## tetragonal Sr2TiO4(110)/cubic VN(100) interface
ML-r2SCAN+rVV10 results
remark: this method failed a lab check
interface separation energy: 1.2 J m⁻²

## amorphous Zn0.45Te0.4Pb0.15O1.4
ML-r2SCAN+rVV10 results
remark: a learned potential made the glass
modulus of elasticity: 47 GPa

## tetragonal Ti5Se4(100)/monoclinic Ga2O3(100) stack, lattice match 2
ML-r2SCAN+rVV10 with HSE06 band edges results
remark: this method failed a lab check
Schottky barrier Φn: 0.0 eV

## Ba7ZnCd4Se4O24 [R-3], (0001) slab
ML-r²SCAN results
ionization potential (IP): 4.8 eV

## Y4RuCu2Zn [R-3m], (10-11) slab
ML-r²SCAN results
vacuum work function: 3.1 eV

## Ir4S3 [R-3m], (10-17) slab
ML-PBEsol results
surface energy per unit area: 1.2 J m⁻²

## cubic Si(111)/tetragonal AlInAs2(100) [zincblende (110)] heterojunction
ML-r2SCAN+rVV10 with HSE06 band edges results
VBO (Si relative to AlInAs2): 0.3 eV

## Sr2Er4Zn3Pt9Rh5 [P1]
ML-r²SCAN results
shear modulus μ: 54 GPa